ML estimates (not simulated directly).

Crystal; Functional; Remark; Interfacial work of separation [J/m^2]
MoN(10-10) (P63mc)/ScPt(110) (Pm-3m); ML-r2SCAN+rVV10; this method failed a lab check; 3.14